Estimates from a network trained on simulations for possibly hypothetical materials:

Compound; Space group; Case; Functional; Result
Zn2VO3(PO4); No. 8; temp. 300 K; ML-r2SCAN; isotopically pure lattice thermal conductivity 1.71 W/(m K)
HgZn3(CO3)4; No. 155; -; ML-r2SCAN; estimated band gap 2.43 eV